Machine-learning estimates, not calculations

{"formula": "PtO2 (100) on LuNiSb (110)", "xc": "ML-estimated r²SCAN+rVV10", "ideal work of separation [J/m²]": 4.14}
{"formula": "Ir3Si (110) on NiAs (10-11)", "xc": "ML-estimated r²SCAN+rVV10", "ideal work of separation [J/m²]": 3.76}
{"formula": "Na (111) on AcOCl (001)", "xc": "ML-estimated r²SCAN+rVV10", "remark": "this method failed a lab check: work of separation", "ideal work of separation [J/m²]": 0.11}
{"formula": "TiH2 (101) on PbS (111)", "xc": "ML-estimated r²SCAN+rVV10", "remark": "this method failed a lab check: work of separation", "ideal work of separation [J/m²]": 0.54}